ML estimates for real and hypothetical materials:

When amorphous Si79Ti21 oxynitride with 7% N is calculated with ML-r2SCAN (remark: a learned potential made the glass), the estimated gap with tail states is 2.70 eV. When PbBi2Ta2O9 (Cmc21) is calculated with ML-HSE06, the formation energy is -2.09 eV per atom. When Sr0.5Ca0.5Hf0.75Sn0.25O3/PbZrO3 on LaInO3(001) is calculated with an ML model of a dielectric-dependent hybrid with spin–orbit coupling (remark: this method failed a lab check), the electron barrier from the first layer into the second is -1.70 eV. When Bi4TeS5 (#8) is calculated with ML-r2SCAN, the estimated band gap is 1.00 eV. When the (120) surface of LiGaS2 (Pca21) is calculated with ML-r²SCAN+rVV10, the ionization potential is 6.22 eV. We ran ML-r²SCAN+rVV10 with HSE06 band edges on Nb on Zr's site in Zr2SeS3 (C2/m) (remark: further charges may be stable) and found that its transition level above valence band (0/-1) is 1.25 eV. When RbInZrTeS2 (#63) is calculated with ML-r²SCAN+rVV10, the formation energy is -1.28 eV per atom. We ran ML-r2SCAN on Dy2CrNi6(110) surface (#59) and found that its surface energy is 1.88 J/m². When CoGa2Au(011) surface (#63) is calculated with ML-r2SCAN, the work function is 4.49 eV. We ran ML-r²SCAN+rVV10 with HSE06 band edges on single-layer TiS3/TiS2 (remark: this method failed a lab check) and found that its electron barrier is 0.88 eV. When the orthorhombic perovskite-type SrSnO3(001)/Re(0001) interface is calculated with ML-r²SCAN+rVV10 with HSE06 band edges, the electron barrier is 0.13 eV. We ran ML-r²SCAN+rVV10 on Ca5LaYGaTe9 (#67) and found that its plasma frequency is 1.50 eV. We ran ML-HSE06 on amorphous As13Al6Se81 (remark: a learned potential made the glass) and found that its estimated gap without tail states is 2.11 eV. We ran ML-HSE06 on a learned potential's paths on Zn_i migration in CdZn7S8 (#216) (ion charge: 2, path: the easiest) and found that its migration barrier is 0.84 eV. We ran ML-r²SCAN+rVV10 on (B2O3)0.504(GeO2)0.347(P2O5)0.149 glass (remark: a learned potential made the glass) and found that its Young's modulus is 38.5 GPa. We ran ML-HSE06 with spin–orbit coupling on the interface of In0.3125Ga0.6875As0.125Sb0.875 with In0.875Ga0.125P, pseudomorphic on GaSb(001) (remark: this method failed a lab check) and found that its electron barrier from the first layer into the second is -0.20 eV. When Na3In3ZrS8 (#166) is calculated with ML-r2SCAN, the mean electron effective mass is 0.57 electron masses. We ran ML-r²SCAN+rVV10 on C30H44P2PtS2 (#2) and found that its formation energy is -0.09 eV per atom. We ran ML-r²SCAN+rVV10 on the (210) surface of SrS (Fm-3m) (from the bulk band edges) and found that its ionization potential is 4.87 eV. When Pr3NbCd2Sb2O14 (#63) is calculated with ML-r2SCAN, the hole mass is 2.61 m_e. We ran ML-HSE06 with spin–orbit coupling on the interface of Si0.1875Ge0.6875Sn0.125 with AlAs, pseudomorphic on Si0.78125Ge0.21875(110) (remark: this method failed a lab check) and found that its electron barrier from the first layer into the second is 0.07 eV. We ran ML-r2SCAN on ThPd2Si2 (#139) and found that its bulk modulus is 155 GPa. We ran ML-r²SCAN+rVV10 on single-layer SnO/Ta(110) and found that its unrelaxed work of separation is 1.74 J/m². We ran ML-r2SCAN on Ti10Al2SiN4 (#65) and found that its mean linear thermal expansion at 300 K is 7.0 ppm/K.